cadmium(0001) on a beryllium aluminate (101) substrate | ML-r²SCAN+rVV10 with HSE06 band edges | electron barrier 4.30 eV